Machine-learning estimates, not calculations

## P4/mmm Sr2Nb5O9(001) on Fm-3m Co2MnSi(111)
estimated r²SCAN+rVV10 results
work of separation: 2.29 J/m²

## R-3 NiTiO3(0001) on P-3m1 SrMg2Bi2(0001)
estimated r²SCAN+rVV10 results
work of separation: 1.98 J/m²

## tetragonal PbF4 (001)/trirutile MgTa2O6 (100) interface
estimated r²SCAN+rVV10 results
work of separation: 0.94 J/m²

## orthorhombic Ta5B6 (010)/hexagonal ZrB2 (10-11) interface
estimated r²SCAN+rVV10 results
work of separation: 5 J/m²

## orthorhombic TiSi (110)/tetragonal ZrO2 (100) interface
estimated r²SCAN+rVV10 results
remark: this method failed a lab check: work of separation
work of separation: 1.66 J/m²

## monoclinic TaON (11-1)/MoSi2-type OsAl2 (001) interface
estimated r²SCAN+rVV10 results
work of separation: 2.21 J/m²

## monoclinic TaAs2 (20-1)/tetragonal CdGeAs2 (110) interface
estimated r²SCAN+rVV10 results
remark: this method failed a lab check: work of separation
work of separation: 1.29 J/m²

## Pm-3m ScPt3(100) on P63/mmc VP(10-10)
estimated r²SCAN+rVV10 results
work of separation: 3.45 J/m²